We used a machine-learned model to estimate what the named method would give for every value below; these are not calculations or measurements. Some random noise has been added.

Our surrogate HSE06 estimate of the association energy (> 0 is attractive) for neutral defects for Si on O's site next to interstitial Au in hexagonal La2O3 (P-3m1) is about 0.38 eV.
For the pairing energy for neutral defects (positive = bound) for Re on Ge's site next to interstitial N in zinc-blende SiGe (F-43m, an ordered alloy), the surrogate HSE06 value is 1.9 eV.
We consider Pt on Si's site next to Sb on Si's site in zinc-blende SiGe (F-43m, an ordered alloy), for which the surrogate HSE06 E$_b$ (neutral defects, positive means attraction) is 1.1 eV.
When Se on O's site next to interstitial Cu in wurtzite BeO (P63mc) is treated with surrogate HSE06, the E_b for neutral pair from neutral constituents (> 0 is attractive) is 0.5 eV.
What does surrogate r2SCAN give for the bulk-to-interface transfer energy (dopant energy at the best interface site minus that in the semiconductor) of Cr at an interstitial site at the interface that Si(111) forms with TaB2 (remark: an idealized interface)? -1.7 eV.
According to surrogate HSE06, the pairing energy (> 0 is attractive) for neutral pair from neutral constituents for the La<sub>Ti</sub>-Se<sub>O</sub> complex in tetragonal SrTiO<sub>3</sub> equals 0.0 eV.
